Properties predicted by machine learning for real and hypothetical materials

When amorphous Si0.66Y0.23Al0.11O1.83 is calculated with ML-r²SCAN+rVV10 (remark: a learned potential made the glass), the formation energy is -3.20 eV/atom.
When amorphous B46Zr26Cu17Mo11 is calculated with ML-DFT-r2SCAN (remark: a learned potential made the glass), the formation energy is -0.29 eV/atom.
We ran ML-r²SCAN+rVV10 on amorphous Ti0.44Al0.31Pb0.25O1.595 (remark: a learned potential made the glass) and found that its formation energy is -2.91 eV/atom.
When amorphous Ga14S62Sb24 is calculated with ML-r²SCAN+rVV10 (remark: a learned potential made the glass), the formation energy is -0.31 eV/atom.
When amorphous Ge31Sb31Se38 is calculated with ML-r²SCAN+rVV10 (remark: a learned potential made the glass), the formation energy is -0.04 eV/atom.
When amorphous Zn68Zr32 oxide is calculated with ML-r²SCAN+rVV10 (remark: a learned potential made the glass), the formation energy is -2.40 eV/atom.
When Si17Zr83 glass is calculated with ML-DFT-r2SCAN (remark: a learned potential made the glass), the formation energy is -0.24 eV/atom.
When amorphous Nb55Hf19Y16Sc10 oxide is calculated with ML-r²SCAN+rVV10 (remark: a learned potential made the glass), the formation energy is -3.26 eV/atom.
When amorphous Cr70Ta30 oxide is calculated with ML-r²SCAN+rVV10 (remark: a learned potential made the glass), the formation energy is -2.42 eV/atom.
We ran ML-r²SCAN+rVV10 on amorphous Se92Zn8 (remark: a learned potential made the glass) and found that its formation energy is 0.00 eV/atom.
When Nb21Ni52Si27 glass is calculated with ML-DFT-r2SCAN (remark: a learned potential made the glass), the formation energy is -0.40 eV/atom.
We ran ML-r²SCAN+rVV10 on As18Ga82 glass (remark: a learned potential made the glass) and found that its formation energy is 0.03 eV/atom.
When Co40Fe47Y13 glass is calculated with ML-DFT-r2SCAN (remark: a learned potential made the glass), the formation energy is 0.05 eV/atom.
When amorphous Al0.46Na0.29Ti0.25OxNy (N/(N+O) = 0.5) is calculated with ML-r²SCAN+rVV10 (remark: a learned potential made the glass), the formation energy is -2.09 eV/atom.
When amorphous Si63Al37 oxynitride with 43% N is calculated with ML-r²SCAN+rVV10 (remark: a learned potential made the glass), the formation energy is -2.15 eV/atom.
We ran ML-r²SCAN+rVV10 on amorphous Hf0.46Ba0.31Al0.23O1.575 (remark: a learned potential made the glass) and found that its formation energy is -3.50 eV/atom.